Estimates, from a fitted model

Columns: ML-estimated band gap energy [eV]; ML-estimated melting point [K]; ML-estimated bulk modulus B [GPa]; ML-estimated dielectric constant
Cs<sub>10.97</sub>Rb<sub>0.03</sub>Tl<sub>6</sub>Cl<sub>29</sub> 3.32 707 11.4 7.4
Y<sub>0.56</sub>VBi<sub>0.44</sub>O<sub>4</sub> 2.64 1575 120 23.0
Rb<sub>2</sub>Pb(HO)<sub>6</sub> 3.32 702 32.7 9.1
K<sub>2</sub>ZrI<sub>6</sub> 2.22 897 11.7 8.8
RbSnP 1.00 946 31.0 11.2
BiMnOS<sub>0.1</sub>Se<sub>0.9</sub> 0.87 1216 56 48.7
MnI1.96Cl0.04 4.15 872 18.0 7.1
CaZrO0.13S2.87 2.17 1618 77 40.2